ML-r2SCAN meta-GGA gives AlIr2Ge4 (R-3c) an incompressibility of 146 GPa.
ML-r²SCAN+rVV10 predicts that the silver–rhodium anti-site defect pair in tetragonal Rb2AgRhCl6 (I4/mmm, no. 139) (charge: 0) has an E_f (close antisite pair) of 1.0 eV.